At the ML-r2SCAN+rVV10 shifted to the HSE06 gap level, Na4KCl5 in C2/m, No. 12 shows a limiting efficiency of a 0.5-micrometre-thick solar cell based on the direct absorption spectrum of 0.0 %.